Surrogate-model predictions

compound & symmetry & system & method & result \\
\hline
polar orthorhombic HfO2 & - & S_O substitution paired with Te replacing an O atom & estimated HSE06 & energy released by the reaction S_O(-1) + Te_O(-2) → S_O–Te_O(-3) 0.7 eV \\
wurtzite gallium nitride & - & N self-interstitial neighboring a vanadium interstitial defect & estimated HSE06 & binding energy for N$_{i}^{×}$ + vanadium$_{i}^{••}$ -> (N$_{i}$-vanadium$_{i}$)$^{••}$ (positive means attraction) 2.23 eV \\
BAs & - & Ag_i in the 0 charge state, zinc-blende & estimated r2SCAN & migration barrier 1.07 eV \\
β-Si3N4 & - & C_Si substitutional defect next to a single Cr interstitial & ML-estimated HSE06 & binding energy (positive if they attract) (C_Si(0) + Cr_i(+1) → C_Si–Cr_i(+1)) 1.64 eV \\
zinc-blende ZnSe & - & Te_Se + V_Se complex carrying total charge +1 & ML-estimated HSE06 & migration barrier 2.17 eV \\
theta-Al2O3 & - & N on O's site next to Zn on Al's site & ML-predicted HSE06 & association energy for N_O(+2) + Zn_Al(0) → N_O–Zn_Al(+2) 2.21 eV \\
ZrSiO4 & I41/amd & Hf occupying one Si site directly beside Ti on the Zr sublattice & estimated HSE06 & pair binding energy at total charge +1 0.36 eV \\
bixbyite In2O3 & - & vacancy-assisted P on O sites (with V_O) [-1] & surrogate r2SCAN & long-range migration barrier 2.85 eV \\